Learned estimates of DFT results for real and hypothetical materials:

compound & symmetry & method & static dielectric constant \\
\hline
Ba2Mg(NH2)6 & No. 148 & ML-r2SCAN meta-GGA & 10.4 \\
Rb2CsVCl6 & No. 12 & ML-r2SCAN+U and HSE06 & 6.36 \\
La4MgPb3O12 & No. 2 & ML-r2SCAN+U and HSE06 & 27.7 \\
CaCoCuF6 & P-1 & ML-r2SCAN+U and HSE06 & 6.46 \\
InSeI & No. 88 & ML-HSE06 hybrid DFT & 7.7 \\
LaPaGe2O8 & No. 119 & ML-r2SCAN meta-GGA & 15.6 \\
BaCa2V2O8 & No. 148 & ML-r2SCAN meta-GGA & 14.3 \\
CaMg2Pa6O18 & P-31m & ML-r2SCAN, with HSE06's ε∞ & 24.5 \\
MgZnSi2P4 & No. 7 & ML-HSEsol & 10.1 \\
Ba21Ca3Br8N12F4 & No. 9 & ML-r2SCAN meta-GGA & 27.6 \\
Sr7Zn7Ga3Se7NO10 & No. 8 & ML-r2SCAN meta-GGA & 12.6 \\
KMg4Sb3 & No. 123 & ML-r2SCAN and r2SCAN+rVV10 & 14.9 \\
K3Ag3P2 & No. 166 & ML-r2SCAN and r2SCAN+rVV10 & 11.4 \\
In3Se2S & No. 58 & ML-r2SCAN meta-GGA & 16.0 \\
Sr4Ca3PoPbO10 & No. 1 & ML-HSE06 hybrid DFT & 23.2 \\
Ag3CrF6 & No. 15 & ML-PBEsol+U & 8.2 \\